Estimated by a model fitted to DFT

| compound | theory | remark | work of separation [J/m²] |
|---|---|---|---|
| R-3c Al2O3(01-12) on Pmmn CrSBr(001) | estimated r²SCAN+rVV10 | - | 0.37 |
| Pm-3m SrTl(110) on Pm-3m NbRh3(110) | estimated r²SCAN+rVV10 | - | 3.06 |
| W (110) deposited on rutile-type MgF2 (100) | estimated r²SCAN+rVV10 | this method failed a lab check: a work of adhesion's change between two substrates | 0.65 |
| CuAu (101)/RbLaSe2 (10-14) | estimated r²SCAN+rVV10 | this method failed a lab check: work of separation | 0.93 |
| Tm (0001)/KHoS2 (0001) | estimated r²SCAN+rVV10 | this method failed a lab check: work of separation | 0.52 |
| YPt3 (111)/Pt3Ge (101) | estimated r²SCAN+rVV10 | - | 3.41 |
| P4/nmm BiOF(001) on I-42d ZnGeP2(100) | estimated r²SCAN+rVV10 | - | 0.61 |
| TiIr3 (100)/Ni3S2 (01-12) | estimated r²SCAN+rVV10 | - | 3.83 |